formula; theory; remark; result
junction between In0.625Ga0.375As and In0.5Al0.5As0.875Sb0.125, (110) orientation, at the in-plane lattice constant of InP; ML-HSE06+SOC; this method failed a lab check; band offset CBM(In0.5Al0.5As0.875Sb0.125) − CBM(In0.625Ga0.375As) 0.57 eV
junction between ZnO and In0.125Al0.5Ga0.375N, (0001) orientation, at the in-plane lattice constant of AlN; ML-HSE06+SOC; this method failed a lab check; band offset CBM(In0.125Al0.5Ga0.375N) − CBM(ZnO) 0.56 eV
ZnS0.4375Te0.5625/Al0.3125Ga0.6875P on GaP(001); ML-HSE06+SOC; this method failed a lab check; band offset CBM(Al0.3125Ga0.6875P) − CBM(ZnS0.4375Te0.5625) -0.10 eV
junction between In0.0625Al0.6875Ga0.25As0.1875Sb0.8125 and Al0.5625Ga0.4375Sb, (001) orientation, at the in-plane lattice constant of In0.75Al0.25As; ML-HSE06+SOC; this method failed a lab check; band offset CBM(Al0.5625Ga0.4375Sb) − CBM(In0.0625Al0.6875Ga0.25As0.1875Sb0.8125) -0.05 eV